Surrogate-model predictions

We ran ML-estimated r²SCAN+rVV10 on Ca (111) (Fm-3m) covered by MgAu (110) (Pm-3m) and found that its interface separation energy is 1.63 J m⁻². We ran ML-estimated r²SCAN+rVV10 on YGe (111) (Cmcm) covered by In (001) (I4/mmm) and found that its interface separation energy is 1.28 J m⁻². When P6222 NbSi2(10-11) on P63/mmc V2AlC(0001) is calculated with ML-estimated r²SCAN+rVV10, the interface separation energy is 4.65 J m⁻². We ran ML-estimated r²SCAN+rVV10 on Gd3NbO7 (010) (Cmcm) covered by CaMoO4 (001) (I41/a) and found that its interface separation energy is 1.35 J m⁻². When Gd2BiO2 (001) (I4/mmm) covered by YB2 (10-10) (P6/mmm) is calculated with ML-estimated r²SCAN+rVV10, the interface separation energy is 3.14 J m⁻². We ran ML-estimated r²SCAN+rVV10 on Ia-3 Mg3P2(110) on F-43m TaRuSb(110) and found that its interface separation energy is 2.13 J m⁻². When ThTe (100) (Pm-3m) covered by YRh2 (111) (Fd-3m) is calculated with ML-estimated r²SCAN+rVV10, the interface separation energy is 3.69 J m⁻². We ran ML-estimated r²SCAN+rVV10 on TiN (001) on a rhombohedral perovskite-structured LaAlO3 (10−14) substrate (remark: this method failed a lab check: a work of adhesion's change between two substrates) and found that its work of interfacial separation per unit area is 1.25 J m⁻². We ran ML-estimated r²SCAN+rVV10 on Fm-3m HoAs(100) on P-31m Ta2N(11-2-1) and found that its interface separation energy is 2.22 J m⁻². We ran ML-estimated r²SCAN+rVV10 on ZnSnF6 (01-12) (R-3) covered by YSi2 (10-11) (P6/mmm) (remark: this method failed a lab check: work of separation) and found that its interface separation energy is 0.63 J m⁻². When Fm-3m HfN(100) on P4/nmm HfSiS(001) is calculated with ML-estimated r²SCAN+rVV10, the interface separation energy is 1.42 J m⁻². When P6/mmm SrPd5(10-10) on Pm-3m TmTl(111) is calculated with ML-estimated r²SCAN+rVV10, the interface separation energy is 3.73 J m⁻². When BaF2 (110) (Fm-3m) covered by ZnF2 (101) (P42/mnm) is calculated with ML-estimated r²SCAN+rVV10, the interface separation energy is 0.56 J m⁻². When GeTe (110) (Fm-3m) covered by MgTe2O5 (110) (Pbcn) is calculated with ML-estimated r²SCAN+rVV10, the interface separation energy is 0.39 J m⁻². We ran ML-estimated r²SCAN+rVV10 on Be (0001) on a rock salt-structured LiF (110) substrate (remark: this method failed a lab check: a work of adhesion's change between two substrates) and found that its work of interfacial separation per unit area is 0.55 J m⁻². When Ag (111) (Fm-3m) covered by NiB (010) (Cmcm) is calculated with ML-estimated r²SCAN+rVV10, the interface separation energy is 2.25 J m⁻². When HfSiO4 (101) (I41/amd) covered by TbNiSb (110) (F-43m) is calculated with ML-estimated r²SCAN+rVV10, the interface separation energy is 1.84 J m⁻². We ran ML-estimated r²SCAN+rVV10 on NbAu2 (10-10) (P6/mmm) covered by Sr (10-10) (P63/mmc) and found that its interface separation energy is 2.66 J m⁻². We ran ML-estimated r²SCAN+rVV10 on Nd2O2Se (0001) (P-3m1) covered by KNdS2 (0001) (R-3m) and found that its interface separation energy is 0.36 J m⁻². When P-6m2 WN(0001) on F-43m TmNiSb(110) is calculated with ML-estimated r²SCAN+rVV10 (remark: this method failed a lab check: work of separation), the interface separation energy is 3.67 J m⁻². When Pnma Cr3C(010) on Pnma NiGe(011) is calculated with ML-estimated r²SCAN+rVV10, the interface separation energy is 3.97 J m⁻². We ran ML-estimated r²SCAN+rVV10 on HoTe (100) (Fm-3m) covered by PtSi (011) (Pnma) and found that its interface separation energy is 1.65 J m⁻². When CaPtO3 (011) (Cmcm) covered by Ti2C (100) (Fd-3m) is calculated with ML-estimated r²SCAN+rVV10 (remark: this method failed a lab check: work of separation), the interface separation energy is 5.08 J m⁻². When MgTe (10-10) (P63mc) covered by ZrPtGe (001) (Pnma) is calculated with ML-estimated r²SCAN+rVV10 (remark: this method failed a lab check: work of separation), the interface separation energy is 1.12 J m⁻². We ran ML-estimated r²SCAN+rVV10 on YSF (0001) (P63/mmc) covered by Ba2ZnSb2 (110) (Ibam) and found that its interface separation energy is 0.81 J m⁻². When Pnma PtSi(100) on P-3m1 ThCu2P2(10-11) is calculated with ML-estimated r²SCAN+rVV10 (remark: this method failed a lab check: work of separation), the interface separation energy is 1.92 J m⁻². We ran ML-estimated r²SCAN+rVV10 on NbRu (101) (P4/mmm) covered by Au (100) (Fm-3m) and found that its interface separation energy is 3.57 J m⁻². We ran ML-estimated r²SCAN+rVV10 on Pt (111) (Fm-3m) covered by YSi2 (10-10) (P6/mmm) and found that its interface separation energy is 4.17 J m⁻². We ran ML-estimated r²SCAN+rVV10 on Im-3m Cr(100) on R-3m LaCuO2(01-12) (remark: this method failed a lab check: work of separation) and found that its interface separation energy is 1.66 J m⁻². When P6/mmm YCu5(0001) on Cmcm CaTi2O4(001) is calculated with ML-estimated r²SCAN+rVV10, the interface separation energy is 2.04 J m⁻². We ran ML-estimated r²SCAN+rVV10 on Sc3InN (100) (Pm-3m) covered by Ni3P (110) (I-4) and found that its interface separation energy is 3.05 J m⁻². When Ba3P4 (100) (Fdd2) covered by Al (100) (Fm-3m) is calculated with ML-estimated r²SCAN+rVV10 (remark: this method failed a lab check: work of separation), the interface separation energy is 1.18 J m⁻².